# Properties predicted by machine learning

an ML model of the study of adsorption in HSE06+D4 (starting from r²SCAN's structures) predicts that the (010) surface of CaNiAl2 (space group Cmcm) has an adsorption energy ΔE_H calculated with HSE06+D4 of -0.64 eV.
ML-r2SCAN gives Ba2Gd3In4Sn21 (space group Pm-3m) a bulk elastic modulus of 48.6 GPa.
ML-r²SCAN+rVV10 gives amorphous P2O5-HfO2 (46.2 mol% HfO2, balance P2O5) (remark: a learned potential made the glass) a mass density of 4.04 g/cm3.
ML-r²SCAN+rVV10 gives SrZnSb2 (space group No. 139) an enthalpy of formation of -0.69 eV atom⁻¹.